Neural-network predictions for materials that may not exist:

When ZnHgMg2S4 (310) (space group P213) is calculated with ML-r2SCAN, the surface energy is 0.58 J/m2. When Ag3ZnGe (10-10) (space group P3221) is calculated with ML-r2SCAN, the surface energy is 0.74 J/m2. We ran ML-r²SCAN+rVV10 on Sn2AgN3 (031) (space group Immm) and found that its surface energy is 1.33 J/m2. When Nb15Sr2O32 (10-14) (space group R-3) is calculated with ML-r2SCAN, the surface energy is 1.16 J/m2. We ran ML-r2SCAN on RhCr4 (100) (space group I4/m) and found that its surface energy is 2.37 J/m2. When TiPbO4 (110) (space group Cmmm) is calculated with ML-r2SCAN, the surface energy is 0.94 J/m2. When Ho2GeSi (013) (space group Amm2) is calculated with ML-r2SCAN, the surface energy is 1.14 J/m2. We ran ML-r2SCAN on the (001) surface of NaBa2BiTe (space group P-1) and found that its surface energy is 0.39 J/m2. We ran ML-r2SCAN on CoSrO2 (101) (space group I-42d) and found that its surface energy is 0.92 J/m2. We ran ML-r2SCAN on the (10-1) surface of Cs2BiSb (space group P21/c) and found that its surface energy is 0.14 J/m2. We ran ML-r2SCAN on the (110) surface of U3Ni2 (space group P4/mmm) and found that its surface energy is 1.62 J/m2. When GaZn2Sr2Si (001) (space group Fmmm) is calculated with ML-r2SCAN, the surface energy is 0.92 J/m2.